Machine-learning estimates, not calculations

Q: What does ML-estimated HSE06 give for the Ba-on-Ga substitution and Mn at a site normally held by Ga on neighbouring sites in zinc-blende GaSb [F-43m]?
A: The binding energy (positive if they attract) (Fermi level at the valence band's top) is 0.15 eV.

Q: What does ML-estimated HSE06 give for the Zr-on-Ga substitution with La substituting for Ga as its nearest neighbour in zinc-blende GaAs?
A: The charge-conserving binding energy for La_Ga(0) + Zr_Ga(+1) → La_Ga–Zr_Ga(+1) is 0.05 eV.

Q: What does ML-estimated HSE06 give for Si on the Zn sublattice in the first coordination shell of the Ti-on-Zn substitution in wurtzite ZnO?
A: The energy released by the reaction Si_Zn(+2) + Ti_Zn(+1) + e⁻ → Si_Zn–Ti_Zn(+2) is -0.46 eV.

Task: estimate the ML-HSE06 result for a nearest-neighbor pair of substitutional zinc on the germanium sublattice and chromium replacing a germanium atom in germanium (remark: shallow levels aren't counted).
Answer: transition level above valence band (0/-1) 0.05 eV

Task: estimate the ML-estimated HSE06 result for a nearest-neighbor pair of substitutional iodine on the nitrogen sublattice and beryllium replacing an aluminum atom in wurtzite AlN.
Answer: binding energy (attraction positive) for Be_Al(-1) + I_N(+2) → Be_Al–I_N(+1) 2.41 eV

Task: estimate the ML-r2SCAN result for interstitial chlorine diffusion in MgO [Fm-3m] (rock-salt, charge -1).
Answer: migration barrier 1.48 eV

Task: estimate the estimated HSE06 result for Bi substituting for Si with an extra F atom between lattice sites as its nearest neighbour in 4H-SiC [P63mc].
Answer: equilibrium binding energy at mid-gap 0.9 eV

Task: estimate the ML-estimated HSE06 result for Cl occupying one O site immediately neighbouring Ag at a site normally held by Al in alpha-Al2O3 [R-3c] (remark: shallow levels aren't counted).
Answer: CBM-referenced depth of ε(+2/+1) 7.95 eV